Surrogate-model predictions

Formula & Symmetry & Case & Method & Result \\
\hline
4H-SiC & P63mc & S on C's site next to Zn on C's site & estimated HSE06 & binding energy E_b (energy cost of separating the pair) for (S_C–Zn_C) (q = +1) formed from S_C (q = +2) + Zn_C (q = -1) 1.13 eV \\
monoclinic HfO2 & P21/c & C on Hf's site next to Sn on Hf's site & estimated HSE06 & binding energy E_b (energy cost of separating the pair) for (C_Hf–Sn_Hf) (q = +2) formed from C_Hf (q = +2) + Sn_Hf (q = 0) 0.5 eV \\
alpha-alumina & R-3c & Ga_Al-Sc_Al & ML-estimated HSE06 & binding energy E_b (energy cost of separating the pair) for Fermi energy at mid-gap 0.04 eV \\
wurtzite gallium nitride & - & Se_N-V_N & ML-HSE06 & binding energy E_b (energy cost of separating the pair) for (Se_N–V_N) (q = +2) formed from Se_N (q = +1) + V_N (q = +1) -0.11 eV \\